Estimates for ideal, clean interfaces

Calculations on Fd-3m La2Zr2O7 (110) with a Pm-3m LaAlO3 (110) overlayer with surrogate r²SCAN+rVV10 yield an interfacial work of separation of 1.44 J m-2. Calculations on I4/mmm Ba2ZrS4 (001) with an I4/mmm Sr3Ti2O7 (001) overlayer with surrogate r²SCAN+rVV10 yield an interfacial work of separation of 0.54 J m-2. With surrogate r²SCAN+rVV10, we obtain for Cmcm BaPdS2 (010) with a P-3m1 TiTe2 (0001) overlayer (remark: this method failed a lab check: work of separation) an interfacial work of separation of 0.42 J m-2. With surrogate r²SCAN+rVV10, we obtain for P6/mmm ThNi2 (10-11) with a Fm-3m Co2FeAl (100) overlayer an interfacial work of separation of 3.85 J m-2. With surrogate r²SCAN+rVV10, we obtain for R-3m RbLaSe2 (0001) with an I4/mmm MoSi2 (001) overlayer (remark: this method failed a lab check: work of separation) an interfacial work of separation of 0.25 J m-2. Calculations on P-31m SrSb2O6 (10-11) with a F-43m BN (110) overlayer with surrogate r²SCAN+rVV10 yield an interfacial work of separation of 1.89 J m-2. Calculations on R-3m LiCoO2(0001) on R-3m KLaTe2(0001) with surrogate r²SCAN+rVV10 yield an interfacial work of separation of 0.86 J m-2. Calculations on Fm-3m Cu(111) on F-43m YNiSb(100) with surrogate r²SCAN+rVV10 (remark: this method failed a lab check: work of separation) yield an interfacial work of separation of 2.17 J m-2. With surrogate r²SCAN+rVV10, we obtain for R-3m TlBiS2 (0001) with an Im-3m Cr (110) overlayer (remark: this method failed a lab check: work of separation) an interfacial work of separation of 0.56 J m-2. Calculations on P21/c Pt5Se4(001) on Cmcm TaB(010) with surrogate r²SCAN+rVV10 yield an interfacial work of separation of 3.43 J m-2. With surrogate r²SCAN+rVV10, we obtain for Fm-3m HoS (100) with a P63/mmc Re (0001) overlayer an interfacial work of separation of 2.27 J m-2. With surrogate r²SCAN+rVV10, we obtain for P63/mmc BN (0001) with a R-3c Ni3C (11-23) overlayer (remark: this method failed a lab check: work of separation) an interfacial work of separation of 0.57 J m-2. Calculations on P-3m1 MgO2H2 (0001) with a F-43m NiMnSb (111) overlayer with surrogate r²SCAN+rVV10 (remark: this method failed a lab check: work of separation) yield an interfacial work of separation of 0.7 J m-2. With surrogate r²SCAN+rVV10, we obtain for C2/m Ga2O3 (100) with an I-42d ZnGeAs2 (101) overlayer an interfacial work of separation of 0.38 J m-2. With surrogate r²SCAN+rVV10, we obtain for Pm-3m TlBr (110) with an I4/mmm Bi2O2Te (103) overlayer an interfacial work of separation of 0.44 J m-2. Calculations on Fm-3m RbBr (110) with a P-62m Pd2Si (10-10) overlayer with surrogate r²SCAN+rVV10 (remark: this method failed a lab check: work of separation) yield an interfacial work of separation of 0.52 J m-2. With surrogate r²SCAN+rVV10, we obtain for I41/a CaMoO4 (001) with a P4/nmm WO3 (001) overlayer an interfacial work of separation of 0.52 J m-2. Calculations on R-3m Ti5Al2C3 (0001) with a Fd-3m YIr2 (110) overlayer with surrogate r²SCAN+rVV10 yield an interfacial work of separation of 4.8 J m-2. With surrogate r²SCAN+rVV10, we obtain for Fm-3m Pt(111) on I-42d CdSnAs2(110) (remark: this method failed a lab check: work of separation) an interfacial work of separation of 2.64 J m-2. With surrogate r²SCAN+rVV10, we obtain for Cmcm Pd3S (110) with an I4/mcm Nb5Si3 (110) overlayer an interfacial work of separation of 4.34 J m-2. With surrogate r²SCAN+rVV10, we obtain for Fm-3m HfO2(111) on Fm-3m Rb2Te(110) an interfacial work of separation of 0.53 J m-2. With surrogate r²SCAN+rVV10, we obtain for Fd-3m HfMo2 (110) with an I-4 Ni3P (100) overlayer an interfacial work of separation of 4.71 J m-2. With surrogate r²SCAN+rVV10, we obtain for Pnma IrSi(010) on P-6m2 MoP(10-11) an interfacial work of separation of 3.52 J m-2. Calculations on Im-3m Na (111) with a P63/mmc NiSb (0001) overlayer with surrogate r²SCAN+rVV10 yield an interfacial work of separation of 1.48 J m-2. With surrogate r²SCAN+rVV10, we obtain for F-43m ZnTe (110) with an I-4 Ni3P (100) overlayer (remark: this method failed a lab check: work of separation) an interfacial work of separation of 1.27 J m-2. Calculations on R-3c InF3 (11-20) with a Pnnm Pd2B (101) overlayer with surrogate r²SCAN+rVV10 (remark: this method failed a lab check: work of separation) yield an interfacial work of separation of 0.55 J m-2. With surrogate r²SCAN+rVV10, we obtain for I4/mcm Pt3Ge(211) on Pm-3m ScRh3(111) an interfacial work of separation of 3.88 J m-2. Calculations on Pm-3m Pd3Sn(100) on R-3m SrCN2(01-12) with surrogate r²SCAN+rVV10 (remark: this method failed a lab check: work of separation) yield an interfacial work of separation of 0.96 J m-2. With surrogate r²SCAN+rVV10, we obtain for Fm-3m NaBr (100) with an I4/m Ba2CaWO6 (110) overlayer an interfacial work of separation of 0.73 J m-2. With surrogate r²SCAN+rVV10, we obtain for P6/mmm AlB2 (0001) with a Pm-3m NdZn (110) overlayer an interfacial work of separation of 3.11 J m-2. With surrogate r²SCAN+rVV10, we obtain for Pnma SrHfO3 (001) with a Pnma NdRhO3 (001) overlayer an interfacial work of separation of 3.23 J m-2. Calculations on I4/mcm Pt3Ge(211) on P4/mmm FePt(100) with surrogate r²SCAN+rVV10 yield an interfacial work of separation of 4.05 J m-2.